Surrogate-model predictions

ML-HSE06 gives the Mg_Sn-F_i pair in rutile SnO2 a binding energy (positive if they attract) (Mg_Sn(+1) + F_i(0) → Mg_Sn–F_i(+1)) of 1.21 eV. ML-HSE06 gives the Ga_Cu-V_O pair in Cu2O in Pn-3m a pair binding energy (Ga_Cu(0) + v_O(0) → Ga_Cu–v_O(0)) of 0.18 eV. surrogate HSE06 hybrid DFT predicts that a defect pair of aluminum-site iron and a vanadium interstitial defect in corundum (Al2O3) (remark: shallow levels aren't counted) has a transition level above valence band (+2/+1) of 3.15 eV. estimated HSE06 gives a pair made of substitutional Nb on the Si site and substitutional vanadium on the Si site in 4H-silicon carbide an E$_{bind}$ (positive = bound) for (Nb$_{Si}$–vanadium$_{Si}$)$^{2+}$ from Nb$_{Si}^{+}$ + vanadium$_{Si}^{+}$ of -0.2 eV. estimated HSE06 predicts that the vanadium interstitial complexed with Ge on the Sc site in cubic Sc2O3 in Ia-3 (remark: shallow levels aren't counted) has a transition level ε(-2/-1) measured from the VBM of 4.99 eV. estimated HSE06 predicts that a complex of a Nb_Cd substitution and a sodium atom at an interstitial site in zinc-blende CdTe in F-43m (remark: shallow levels aren't counted) has a thermodynamic charge transition level (+2/+1) from the valence band of 1.04 eV. ML-predicted HSE06 gives the Na_Ga substitutional defect as a nearest neighbour of the In_i defect in InGaZnO4 in P2/m (an ordered alloy) (remark: shallow levels aren't counted) a transition level above valence band (+2/+1) of 0.04 eV. estimated HSE06 gives the 1NN complex of the Mg_Ga substitutional defect with a single Cl atom replacing As in zinc-blende GaAs an energy lowering upon pairing, Cl_As(+2) + Mg_Ga(-1) → Cl_As–Mg_Ga(+1) of 1.21 eV. surrogate HSE06 predicts that the nearest-neighbour pair of Li at a site normally held by Zr and Ba on the Zr sublattice in monoclinic ZrO2 in P21/c (remark: shallow levels aren't counted) has a ε(-1/-3) above the valence band maximum of 1.92 eV. surrogate HSE06 predicts that a nearest-neighbor pair of interstitial nickel and a nitrogen atom occupying an oxygen site in monoclinic HfO2 in P21/c has a binding energy of the complex formed via N_O(-1) + Ni_i(0) → N_O–Ni_i(-1) of 0.4 eV. ML-estimated r2SCAN gives the +2 state of substitutional C on the N sublattice diffusing with a N vacancy in Si3N4 (β-phase) an activation energy for migration of 4.02 eV. surrogate HSE06 gives a P_O substitution paired with a Li atom at an interstitial site in β-Ga2O3 a binding energy of the complex formed via P_O(-1) + Li_i(+1) → P_O–Li_i(0) of 0.56 eV. ML-predicted HSE06 predicts that a Ge atom occupying a Si site paired with interstitial Mn in diamond cubic Si in Fd-3m has a binding energy (positive if they attract) (Ge_Si(0) + Mn_i(0) → Ge_Si–Mn_i(0)) of 0.02 eV. estimated HSE06 predicts that vacancy-mediated Se diffusion in SiO2 in P3221 (α-quartz, on O's site, paired with a vacancy of O, charge 0) has a diffusion barrier of 4.72 eV. estimated HSE06 predicts that a Na atom at an interstitial site beside a Se atom occupying an O site in wurtzite ZnO has a binding energy (positive if they attract) (Se_O(0) + Na_i(+1) → Se_O–Na_i(+1)) of 0.17 eV. ML-HSE06 gives a complex of Ag at a Si site and F substituting for O in Si2N2O in Cmc21 (remark: shallow levels aren't counted) a thermodynamic charge transition level (-1/-2) from the valence band of 2.63 eV. ML-predicted HSE06 predicts that the P_N-H_i complex in wurtzite AlN (remark: shallow levels aren't counted) has a thermodynamic charge transition level (+1/-1) from the valence band of 3.41 eV. surrogate r2SCAN predicts that interstitially diffusing Ge in charge state +2 in ZnS in F-43m (zinc-blende) has a migration enthalpy of 0.93 eV. surrogate HSE06 gives interstitial Pt in charge state +4 in rutile TiO2 an energy barrier for diffusion (excluding formation) of 1.79 eV. ML-estimated r2SCAN gives S_i with charge +1 in zinc-blende ZnTe a migration barrier of 0.61 eV. surrogate HSE06 predicts that the S_N-Y_Ga complex in wurtzite GaN in P63mc has a binding energy for all-neutral constituents of -0.15 eV. ML-estimated r2SCAN gives the Mn_Y-V_Y pair [-3] in rhombohedral YOF an energy barrier for diffusion (excluding formation) of 2.86 eV. ML-HSE06 predicts that As on O's site next to Lu on Ge's site in tetragonal GeO2 has a fixed-charge binding energy for As_O(+5) + Lu_Ge(-1) → As_O–Lu_Ge(+4) of 2.81 eV. ML-estimated r2SCAN predicts that Au in interstitial configuration in the +1 charge state in Ge (diamond-cubic) has a migration enthalpy of 0.19 eV. estimated r2SCAN predicts that Pd on the Ta site paired with a Ta vacancy in rock-salt TaC has a rate-limiting migration barrier of 4.28 eV. surrogate HSE06 predicts that the Zr interstitial, q = +2 in In2O3 in Ia-3 (bixbyite) has an activation energy for migration of 1.88 eV. surrogate HSE06 predicts that the F_i-N_i pair in Hf0.5Zr0.5O2 in hafnia's polar orthorhombic form, with Hf and Zr in alternate (001) planes has a binding energy (positive if they attract) (F_i(0) + N_i(+2) → F_i–N_i(+2)) of 1.16 eV. estimated HSE06 gives a defect pair of a substitutional selenium impurity at the phosphorus site and vanadium in an interstitial position in ZB InP (remark: shallow levels aren't counted) an E(2+/+) - E_VBM of 0.9 eV. ML-estimated HSE06 predicts that substitutional aluminum on the gallium sublattice next to a selenium atom occupying an antimony site in zinc-blende GaSb has a binding energy with the Fermi level at mid-gap of 0.12 eV. ML-estimated HSE06 gives Ru_int(+1) in AlAs in F-43m (zinc-blende) a rate-limiting migration barrier of 1.04 eV. surrogate HSE06 gives interstitial Sn with charge +2 in rhombohedral LiTaO3 a long-range migration barrier of 1.54 eV. ML-HSE06 gives a nearest-neighbor pair of a Ti atom occupying an In site and a N_As substitution in In0.5Ga0.5As, with In and Ga in alternate (001) planes (the real alloy is mostly random) a charge-neutral pair binding energy of -0.16 eV.